Surrogate-model predictions

crystal, theory, remark, result
Im-3m W(111) on I41/a BaMoO4(001), ML-predicted r2SCAN+rVV10, this method failed a lab check: work of separation, interface separation energy 1.97 J/m^2
monoclinic Co2Al9(001) on top of CsCl-type TiRe(100), ML-predicted r2SCAN+rVV10, -, interface separation energy 5.35 J/m^2
P63/mcm Y5Ge3(10-10) on Cmcm FeAl6(100), ML-predicted r2SCAN+rVV10, -, interface separation energy 2.63 J/m^2
trigonal PtSe2(0001) on top of hexagonal Li3As(0001), ML-predicted r2SCAN+rVV10, this method failed a lab check: work of separation, interface separation energy 0.57 J/m^2
B32 LiGa(111) on top of hexagonal TaB2(10-11), ML-predicted r2SCAN+rVV10, -, interface separation energy 1.52 J/m^2
hexagonal MgB2(10-10) on top of hexagonal Dy(0001), ML-predicted r2SCAN+rVV10, -, interface separation energy 4.43 J/m^2
AgMg(110)–Pb-terminated tetragonal perovskite-structured PbTiO3(100) interface, ML-predicted r2SCAN+rVV10, this method failed a lab check: a work of adhesion's change between two substrates, work of interfacial separation per unit area 0.88 J/m^2
cubic TaN(100) on top of tetragonal Sn(101), ML-predicted r2SCAN+rVV10, -, interface separation energy 1.43 J/m^2
cubic LuMg(111) on top of rhombohedral LiTaO3(11-20), ML-predicted r2SCAN+rVV10, this method failed a lab check: work of separation, interface separation energy 1.96 J/m^2
cubic LaRu2(110) on top of cubic CdSe(110), ML-predicted r2SCAN+rVV10, this method failed a lab check: work of separation, interface separation energy 1.75 J/m^2
orthorhombic YGe(001) on top of tetragonal TiSb2(101), ML-predicted r2SCAN+rVV10, -, interface separation energy 1.5 J/m^2
delafossite PtCoO2(0001) on top of hexagonal Re(0001), ML-predicted r2SCAN+rVV10, -, interface separation energy 7.3 J/m^2
Pnma PtGe(001) on I4mm BaSrTi2O6(110) [perovskite (100)], ML-predicted r2SCAN+rVV10, this method failed a lab check: work of separation, interface separation energy 1.25 J/m^2
cubic AgCl(100) on top of tetragonal Cu2ZnSnSe4(001), ML-predicted r2SCAN+rVV10, -, interface separation energy 0.84 J/m^2
cubic TbHg(100) on top of fcc Cu(111), ML-predicted r2SCAN+rVV10, -, interface separation energy 2.79 J/m^2
orthorhombic LaRh(010) on top of hexagonal TaSi2(0001), ML-predicted r2SCAN+rVV10, -, interface separation energy 2.71 J/m^2